{"compound": "In0.375Al0.0625Ga0.5625As0.1875P0.0625Sb0.75/Hg0.1875Zn0.8125Te heterojunction, strained to Al0.75Ga0.25Sb (110)", "method": "ML-HSE06 + SOC", "remark": "this method failed a lab check", "valence band offset Ev(In0.375Al0.0625Ga0.5625As0.1875P0.0625Sb0.75) − Ev(Hg0.1875Zn0.8125Te) [eV]": 0.5}
{"compound": "CuZn14NiO16 (copper zinc nickel oxide)", "space_group": "P4/mmm", "method": "ML-r2SCAN+U and HSE06", "static relative permittivity": 17}
{"compound": "ZnSe(100)/GeS(100) heterojunction", "method": "ML-r2SCAN+rVV10 with HSE06 band edges", "valence band offset Ev(ZnSe) − Ev(GeS) [eV]": 0.0}
{"compound": "Hf5Ga3 on Si(111)", "method": "ML-r2SCAN with HSE06 band edges", "remark": "this method failed a lab check", "φBn [eV]": 0.4}
{"compound": "C20Se12Cd3N14S6", "space_group": "P-1", "system": "(-213) facet, from the bulk band edges", "method": "ML-r2SCAN+rVV10", "E_vac − E_VBM [eV]": 6.0}
{"compound": "La17LuBi6O36 (lanthanum lutetium bismuth oxide)", "space_group": "P1", "method": "ML-r²SCAN", "predicted energy gap [eV]": 3.0}
{"compound": "GeOF", "space_group": "Amm2", "method": "ML-r2SCAN+D4", "bulk modulus B [GPa]": 55}
{"compound": "AuAl2 on a SiGe(110) substrate", "method": "ML-r²SCAN", "interface energy [J/m2]": 1.0}